Ag$_2$MgGeS$_4$ (I$\bar{4}$), $\mathrm{Sb_{Ge}}$ defect, at the allowed chemical potentials that minimize its formation energy by ML-r2SCAN with HSE06 band edges (remark: further charges may be stable) => defect formation energy with E$_F$ halfway between the VBM and CBM 0.94 eV
Tl$_5$O$_2$ (C2/c) by ML-r2SCAN meta-GGA => enthalpy of formation -0.55 eV atom⁻¹
Mg$_2$MnCr$_3$S$_8$ (R$\bar{3}$m) by ML-r2SCAN meta-GGA => estimated E$_{gap}$ 0.00 eV
Nb$_2$CS$_2$ contact to GaTe monolayer by ML-r2SCAN+rVV10 => energy per unit area to separate the interface into unrelaxed slabs 0.27 J/m²
Co (10$\bar{1}$0) contact to PdSe$_2$ monolayer by ML-r2SCAN+rVV10 => energy per unit area to separate the interface into unrelaxed slabs 3.57 J/m²
In$_{16}$Te$_2$PbS$_{15}$ (Pm) by ML-r2SCAN and r2SCAN+rVV10 => static k value 13.9
junction between GaSb$_{0.3125}$As$_{0.6875}$ and MgSe grown on In$_{0.875}$Al$_{0.125}$As(001) by ML-HSE06 with spin–orbit coupling (remark: this method failed a lab check) => VBO (GaAs$_{0.6875}$Sb$_{0.3125}$ relative to MgSe) 2.15 eV
SrLa$_8$Ni$_4$ (I4/m) by ML-r2SCAN meta-GGA => plasma frequency ω$_p$ 2.07 eV
Al$_6$TeO$_{12}$ (211) surface (Pnnm) by ML-r2SCAN meta-GGA => ionization potential 7.07 eV
Ti$_4$F$_9$ (P2$_1$/m) by ML-r2SCAN meta-GGA => modulus of rigidity 23.6 GPa
cobalt-bismuth-aluminum glass (78 at.% Co, 15 at.% Bi and 7 at.% Al) by ML-r2SCAN meta-GGA (remark: a learned potential made the glass; the modulus is about 15% above a fully relaxed glass's) => elastic modulus 98 GPa
La$_4$S$_2$F$_5$ (Immm) by ML-r2SCAN meta-GGA => estimated E$_{gap}$ 0.00 eV
C$_{20}$H$_{28}$I$_2$CoN$_8$O$_{12}$ (P$\bar{1}$) by ML-HSE06 hybrid DFT => estimated E$_{gap}$ 3.46 eV
Sc2CO (P-6), (0001) surface by ML-r2SCAN+rVV10 => E$_{surf}$ 1.88 J/m²
Ac3Mg4CoO (P-3m1), (0001) surface by ML-r2SCAN+rVV10 => electron work function 3.02 eV
junction between Ga$_{0.8125}$In$_{0.1875}$Sb and In$_{0.75}$Al$_{0.25}$As$_{0.875}$Sb$_{0.125}$ grown on InAs(001) by ML-HSE06 with spin–orbit coupling (remark: this method failed a lab check) => CBO (In$_{0.75}$Al$_{0.25}$As$_{0.875}$Sb$_{0.125}$ relative to In$_{0.1875}$Ga$_{0.8125}$Sb) -0.51 eV
Cu$_4$SnTe$_4$ (P4mm) by ML-r2SCAN+rVV10 => modulus of rigidity 22.6 GPa
CdPt$_3$O$_6$ (Pba2) by ML-r2SCAN+U (remark: without LO-TO splitting) => ω$_{max}$(Γ) 702 1/cm
Zn2TeSe (I-42d), interstitial H by an ML model of the study of a defect (r2SCAN, against HSE06's band edges) (remark: further charges may be stable) => formation energy of the defect with the Fermi level at mid-gap, under growth conditions that favour it 2.17 eV
AuSn (10$\bar{1}$1) on a LaGaO$_3$ (110) substrate by ML-r2SCAN+rVV10 with HSE06 band edges (remark: this method failed a lab check) => Φ$_{Bn}$ 2.09 eV
amorphous Ti59Ge20La12Al9 oxide by ML-r2SCAN meta-GGA (remark: a learned potential made the glass) => static dielectric constant 20.3
Ca$_3$Al$_2$Si$_3$O$_{12}$ (Ia$\bar{3}$d), $\mathrm{P_{Si}}$ defect, at the allowed chemical potentials that minimize its formation energy by ML-r2SCAN with HSE06 band edges (remark: further charges may be stable) => defect formation energy with E$_F$ halfway between the VBM and CBM 0.00 eV
Cd$_2$(PO$_4$)F (C2/c) by ML-r2SCAN meta-GGA => enthalpy of formation -2.15 eV atom⁻¹
Ru (10$\bar{1}$0) contact to Sb$_2$Te$_3$ monolayer by ML-r2SCAN+rVV10 => energy per unit area to separate the interface into unrelaxed slabs 3.45 J/m²
Ba$_2$Au$_6$SnTe (R3m) by ML-r2SCAN meta-GGA => enthalpy of formation -0.60 eV atom⁻¹
SrCa$_6$Ga$_3$Si$_6$Pd$_3$ (C2/m) by ML-r2SCAN, quasi-harmonic to first order => r²SCAN orientation-averaged coefficient of linear thermal expansion at 300 K 13.2 ppm/K
junction between AlP$_{0.375}$As$_{0.625}$ and Ga$_{0.125}$Al$_{0.875}$As grown on GaAs$_{0.875}$Sb$_{0.125}$(001) by ML-HSE06 with spin–orbit coupling (remark: this method failed a lab check) => VBO (AlAs$_{0.625}$P$_{0.375}$ relative to Al$_{0.875}$Ga$_{0.125}$As) -0.17 eV
TiO$_2$ (100) [P4$_2$/mnm] grown on CuInSe$_2$ (101) by ML-r2SCAN+rVV10 with HSE06 band edges => VBO (TiO$_2$ relative to CuInSe$_2$) -2.48 eV
Sr$_3$Al$_{12}$Se$_{20}$ (120) surface (Pmn2$_1$) by ML-r2SCAN meta-GGA => ΔE_NH$_3$* (r2SCAN) -1.55 eV
hexagonal GaN (11$\bar{2}$0) covered by Re (0001), coincidence cell 2 by ML-r2SCAN+rVV10 (remark: this method failed a lab check) => W$_{sep}$ 2.77 J/m²
Hf$_2$Cd$_6$SiSn$_3$P$_{12}$ (P1), (Sn_Si + Si_Sn) defect complex, charge: 0 by ML-r2SCAN meta-GGA => total energy change on exchanging the positions of two nearby atoms -0.09 eV
junction between Ge$_{0.03125}$Si$_{0.96875}$ and Ge$_{0.90625}$Si$_{0.09375}$ grown on Ge(110) by ML-HSE06 with spin–orbit coupling (remark: this method failed a lab check) => CBO (Si$_{0.09375}$Ge$_{0.90625}$ relative to Si$_{0.96875}$Ge$_{0.03125}$) 0.44 eV